Estimates, from a fitted model

# ML-estimated Debye temperature Θ_D [K]; ML-estimated bulk modulus [GPa]; ML-estimated thermal conductivity [W/(m K)]; ML-estimated H_V [GPa]; ML-estimated volume per atom [Å³]
FeGe2La2 | 254 72 1.52 5.0 23
AlAuGd | 231 92 11.7 4.3 21
SbTe3 | 151 28.7 6.2 0.74 33
ClTi2 | 380 66 4.46 3.5 18.0
Nb3Mg0.22C0.78 | 353 199 8.9 8 15.6
SbYbZn | 206 51 2.01 2.6 25
MgAu0.98Pr0.02 | 224 85 73 1.8 17.7
cubic YPd3B0.95Si0.05 (Pm-3m, cubic) | 286 150 23.6 5.2 14.4
Zr4Lu2H | 237 79 8.9 3.0 22
tetragonal AgCo2Se2 (I4/mmm, tetragonal) | 218 61 3.96 2.0 17.5
MgOsPd2 | 294 177 36.7 3.4 14.8
BaNi2 | 177 60 11.0 2.9 20
PTi3 | 413 145 5.01 10 15.3
HgSnY | 227 66 3.33 2.1 25
InV4 | 391 145 7.7 4.3 15.0
cubic Cu2OsPb (Fm-3m, cubic) | 191 138 17.3 3.2 15.2
NaGa0.01Fe0.99Ge | 289 49.7 3.95 3.5 18.5
Cl9CrGaNa3 | 203 16.6 0.93 1.1 25
C2RuYb | 343 178 10.9 10 12.5
O8SnW2 | 311 71 4.47 5.2 17.0
Al1.01Co0.495Ni0.4802Pt0.0148 | 524 169 38.7 6.1 12.0
PbBi0.96Sb1.04Te4 | 161 39.4 0.91 0.60 33
Se3V2 | 289 78 2.67 4.1 18.6
CdS8Ti4 | 328 62 1.27 3.6 19.7
Au2BaCu4 | 207 83 29.1 3.0 18.0
AlNb4O8 | 562 199 4.31 15 11.4
AlAs0.13Sb0.87 | 304 59 17.3 4.2 28
Ba2CuTe0.2W0.8O6 | 342 119 2.13 7.4 13.4
NbSb | 341 132 9.7 3.6 21
EuO13 | 228 17.9 1.75 2.0 14.8
EuFe2Ge2 | 292 69 6.8 4.4 17.7
Ba2PrIrO6 | 340 140 2.01 7.8 15.3